Values estimated by a neural network for possibly hypothetical materials.

Calculations on AgScF4 (Cmmm) with ML-r²SCAN and HSE06 yield a high-frequency relative permittivity of 2.3. Calculations on F on O's site in Rb3LuV2O8 (P-3m1) with ML-r²SCAN with HSE06 band edges (remark: further charges may be stable) yield an acceptor level (0/1-) above Ev of 5.0 eV. With ML-DFT-r2SCAN, we obtain for the AgGa₂As (0 0 1) surface (P4mm) a CO adsorption energy (r2SCAN) of -0.2 eV. Calculations on Sr₃MgTa₂Se₉ (P422) with ML-DFT-HSE06 yield a high-frequency relative permittivity of 7.6. With ML-DFT-r2SCAN, we obtain for CN₂ (R3̄) a predicted band gap of 3.9 eV. Calculations on ScRh on GaN(0001) with ML-r²SCAN with HSE06 band edges (remark: this method failed a lab check) yield a barrier height ΦBn of 0.7 eV. Calculations on BaLaCuFeO₅ (P4mm) with ML-DFT-HSE06 yield a high-frequency relative permittivity of 5.0. With ML-r²SCAN+rVV10 with HSE06 band edges, we obtain for a substitutional Ge impurity at the As site in BAsO₄ (P2₁/m) (remark: further charges may be stable) an acceptor level (0/1-) above Ev of 2.1 eV.